Rough figures, taken from calculations and perturbed at random

{"formula": "zinc-blende cadmium telluride", "case": "Na_i migration, charge state +1", "xc": "approximate HSE06", "migration energy (Em) for three-dimensional transport [eV]": 0.26}
{"formula": "h-boron nitride", "sg": "P63/mmc", "case": "N_B-H_i pair", "xc": "approximate HSE06", "remark": "N_B(+2) may not be converged", "Eb (positive means attraction) for Fermi energy at the valence band edge [eV]": -0.72}
{"formula": "InGaZnO4", "sg": "P2/m", "case": "Li on Zn's site next to interstitial F, an ordered alloy", "xc": "approximate HSE06", "remark": "Li_Zn–F_i can rearrange into a lower defect; F_i(+1) can rearrange into a lower defect; F_i can rearrange into a lower defect", "Eb (positive means attraction) for Li_Zn⁰ + F_i¹⁺ -> (Li_Zn–F_i)¹⁺ [eV]": 0.4}
{"formula": "hafnium dioxide (HfO2)", "sg": "Pca21", "case": "Sr_Hf-H_i pair", "xc": "approximate HSE06", "remark": "the host may rearrange around Sr_Hf–H_i(+1)", "Eb (positive means attraction) for Sr_Hf⁰ + H_i¹⁺ -> (Sr_Hf–H_i)¹⁺ [eV]": 0.01}
{"formula": "wurtzite ZnO", "sg": "P63mc", "case": "Ag on Zn's site next to Mg on Zn's site", "xc": "approximate HSE06", "Eb (positive means attraction) for neutral defects [eV]": -0.11}
{"formula": "wurtzite aluminum nitride", "case": "C_N-Sc_Al pair", "xc": "approximate HSE06", "(3+/0) defect level above the top of the valence band [eV]": 0.79}
{"formula": "diamond cubic silicon", "case": "Ga_Si-V_Si pair", "xc": "approximate HSE06", "Eb (positive means attraction) for Fermi energy at mid-gap [eV]": 1.09}
{"formula": "anatase TiO2", "sg": "I41/amd", "case": "F on O's site next to N on O's site", "xc": "approximate HSE06", "remark": "F_O–N_O(+8) may not be converged; the host may rearrange around N_O(+7); N_O(+7) may not be converged", "Eb (positive means attraction) for F_O¹⁺ + N_O⁷⁺ -> (F_O–N_O)⁸⁺ [eV]": -1.41}
{"formula": "monoclinic zirconium oxide", "case": "Ge_Zr-Nb_Zr pair", "xc": "approximate HSE06", "Eb (positive means attraction) for Ge_Zr²⁻ + Nb_Zr¹⁻ -> (Ge_Zr–Nb_Zr)³⁻ [eV]": -0.25}
{"formula": "hexagonal lanthanum(III) oxide", "case": "Cr_i migration, charge state +3, unpaired electrons: 3", "xc": "approximate HSE06", "remark": "The lowest form's or the saddle's largest moves, in the smaller cell and then in HSE06, add up to over 0.8 Å, so HSE06's value is less sure", "migration energy barrier Em parallel to the (0 0 1) plane [eV]": 1.26}
{"formula": "4H-silicon carbide", "sg": "P63mc", "case": "B_C-Ga_Si pair", "xc": "approximate HSE06", "(1-/2-) defect level above the top of the valence band [eV]": 1.84}
{"formula": "fluorite calcium fluoride", "case": "O_F-V_F pair", "xc": "approximate HSE06", "(0/1-) defect level above the top of the valence band [eV]": 7.91}
{"formula": "Y3Al5O12", "sg": "Ia-3d", "case": "Si migration by the interstitial mechanism, garnet, charge +2", "xc": "approximate r2SCAN", "remark": "1 of the search's elastic bands or relaxations gave no result, which could hide a lower path; In r2SCAN a form with the displaced host atom further from the guest, or the host further rearranged, lies up to 0.4 eV below the lowest compact form", "migration energy (Em) for three-dimensional transport [eV]": 1.41}
{"formula": "2H-tungsten disulphide", "sg": "P63/mmc", "case": "Cl_S-N_S pair", "xc": "approximate HSE06", "remark": "at or just beyond a band edge in HSE06", "(0/1-) defect level below the bottom of the conduction band [eV]": -0.22}
{"formula": "ordered Hf0.5Zr0.5O2", "sg": "Pc", "case": "Sc_Hf-W_Hf pair, alloy with ordered site occupancy", "xc": "approximate HSE06", "(1+/0) defect level above the top of the valence band [eV]": 2.68}
{"formula": "hafnon (hafnium orthosilicate)", "case": "Al_Si-Ti_Hf pair", "xc": "approximate HSE06", "Eb (positive means attraction) for Al_Si¹⁻ + Ti_Hf⁰ -> (Al_Si–Ti_Hf)¹⁻ [eV]": -0.08}